Machine-learned estimates follow: all values approximate what the named method would give, and none is a calculation or measurement. Some random noise has been added.

We report the estimated HSE06 association energy for neutral pair from neutral constituents (energy released on pairing) for a vacancy–Sn defect pair (V$_{Mg}$–Sn$_{Mg}$) in rock salt MgO as about 6.0 eV.
With exchange and correlation described by estimated HSE06, the pair binding energy for neutral defects (> 0 is attractive) for the phosphorus–ruthenium complex (P_As–Ru_i) in CuAu-I ordered As2GaIn (P-4m2, ordered alloy structure) is about 0.65 eV.
The table lists the estimated HSE06 E_b (neutral defects, energy cost of separating the pair) for Cd on Zn's site next to Si on Zn's site in wurtzite ZnO (P63mc) as 0.87 eV.
As for N on the O site neighboring interstitial vanadium in orthorhombic HfO2 (Pca21), the binding energy (positive if they attract) (between neutral defects) with estimated HSE06 comes out at 4.46 eV.
In this work, the binding energy (positive if they attract) (between neutral defects) for the In_{Sn}–Fe_{i} complex in tetragonal SnO at the estimated HSE06 level is about 1.12 eV.
